Estimates, from a fitted model

For each compound: ML-estimated bandgap [electron-volts]; ML-estimated melting point [kelvin]
Cl3 Co2 O4: 3.16 680
NaCd4Bi0.05As2.95 (R-3m): 0.45 980
B₀.₈Ga₀.₂Sb: 1.16 1200
Eu2 Li2 O10 Pd1 Ti2: 2.30 1600
Cl1 Cr1 Cs1 O6: 2.81 540
LiY₀.₀₃Ca₀.₉₇N: 2.14 1400
Cs₂SrP₀.₂₅As₃.₇₅O₁₂: 4.78 1200
Dy3 I12 Rb1 Te1: 2.13 840
NaAsS2O7: 5.03 620
Ca₀.₃₅Sn₀.₁₃₂Ge₀.₁₉₈Zn₀.₃₂F₂: 5.61 890
Ca₂MnGaO₃.₀₃S₂.₀₂: 2.01 1600
In₁.₉₉Er₀.₀₁HgTe₃: 0.90 850
LiIn₀.₉₂Ga₀.₀₈Te₂: 1.79 950
BiI₀.₇₃Br₀.₂₇O: 1.77 920
Ag2 Cd1 O4 Sn1: 2.00 1300
Ga₀.₉Hg₀.₁₂Sb₀.₈₈Te₀.₁: 0.60 880